ErAl<sub>13</sub> (Fm-3c) by ML-DFT (r2SCAN) → bulk resistivity at room temperature 23.2 μΩ cm
AlN(000-1) contacted by Ni<sub>3</sub>B by ML-r²SCAN with HSE06 band edges (remark: this method failed a lab check) → Schottky barrier height for electrons 2.47 eV
Pm-3m TiRu(110) on F-43m AlAs(100) by ML-r²SCAN+rVV10 (remark: this method failed a lab check) → work of separation W<sub>sep</sub> 2.84 J/m^2
Rb2PaTaO6 (P4mm), (001) surface by ML-DFT (r2SCAN) → γ<sub>surf</sub> 0.61 J/m^2
LiGaS<sub>2</sub> (R-3m) by ML-DFT (r2SCAN) → electronic dielectric constant 6.52
a-ZrO<sub>2</sub> covered by crystalline Al<sub>3</sub>Mo by ML-DFT (r2SCAN) (remark: a learned potential made the glass; this method failed a lab check) → gate electrode EWF 3.69 eV
amorphous Te<sub>0.7</sub>Zr<sub>0.3</sub>O<sub>x</sub> by ML-r²SCAN+rVV10 (remark: a learned potential made the glass) → per-atom formation energy -1.85 eV atom⁻¹
CdSb<sub>2</sub> (Pnnm), neutral Cd-site vacancy (VCd), Cd-rich growth conditions by ML-DFT (r2SCAN) → ΔE<sub>f</sub> 1.08 eV
SnTe<sub>2</sub>S<sub>6</sub>(0 0 1) surface (C2/m) by ML-r²SCAN+rVV10 → γ<sub>surf</sub> 0.16 J/m^2
Si(111) contacted by V<sub>3</sub>Rh by ML-r²SCAN with HSE06 band edges (remark: this method failed a lab check) → Schottky barrier height for electrons 0.52 eV
a-ZrO<sub>2</sub> covered by crystalline La<sub>3</sub>Ti, with 4.5 O/nm² at the interface by ML-DFT (r2SCAN) (remark: a learned potential made the glass) → unrelaxed W<sub>sep</sub> 4.19 J/m^2
C20H24N2 (P-1), S on N's site, in the growth that favours it most by ML-r²SCAN+rVV10 with HSE06 band edges (remark: further charges may be stable) → formation energy ΔE<sub>f</sub> with the Fermi level at the center of the bandgap 1.31 eV